Estimated by a model fitted to DFT

According to ML-r²SCAN+rVV10, Ru<sub>5</sub>Si<sub>3</sub>(010) (Pbam) grown on LaAsTe(100) (Pnma) (remark: this method failed a lab check: work of separation) has a work of separation of 1.83 J m-2. According to ML-r²SCAN+rVV10, Pm-3m TiRu(110) on Pnma YAlO3(001) (remark: this method failed a lab check: work of separation) has a work of separation of 2.53 J m-2. According to ML-r²SCAN+rVV10, CoGa<sub>3</sub>(001) (P4<sub>2</sub>/mnm) grown on NdTe(100) (Fm-3m) has a work of separation of 1.81 J m-2. At the ML-r²SCAN+rVV10 level, Sr(0001) (P6<sub>3</sub>/mmc) grown on Cs<sub>2</sub>PbCl<sub>6</sub>(110) (Fm-3m) (remark: this method failed a lab check: work of separation) shows a work of separation of 2.81 J m-2. At the ML-r²SCAN+rVV10 level, NiSb(0001) (P6<sub>3</sub>/mmc) grown on LaVO<sub>4</sub>(010) (P2<sub>1</sub>/c) (remark: this method failed a lab check: work of separation) shows a work of separation of 1.23 J m-2. At the ML-r²SCAN+rVV10 level, Fm-3m La(111) on Cmcm Al2TiO5(011) (remark: this method failed a lab check: work of separation) shows a work of separation of 1.36 J m-2. At the ML-r²SCAN+rVV10 level, LaZn<sub>5</sub>(10-10) (P6/mmm) grown on ZrTe(10-10) (P-6m2) shows a work of separation of 1.35 J m-2. According to ML-r²SCAN+rVV10, AgMg(110) on tetragonal zirconia-type ZrO<sub>2</sub>(101) (remark: this method failed a lab check: a work of adhesion's change between two substrates) has a work of separation of 0.96 J m-2. At the ML-r²SCAN+rVV10 level, Ga(100) (Cmce) grown on Sr<sub>2</sub>NI(11-20) (R-3m) (remark: this method failed a lab check: work of separation) shows a work of separation of 1.13 J m-2. According to ML-r²SCAN+rVV10, B(10-11) (R-3m) grown on C(100) (Fd-3m) has a work of separation of 6.41 J m-2. At the ML-r²SCAN+rVV10 level, Mg<sub>2</sub>Si(111) (Fm-3m) grown on AlP(111)B (F-43m) shows a work of separation of 0.94 J m-2. At the ML-r²SCAN+rVV10 level, Ta<sub>2</sub>Si(211) (I4/mcm) grown on SiS<sub>2</sub>(110) (Ibam) (remark: this method failed a lab check: work of separation) shows a work of separation of 0.87 J m-2.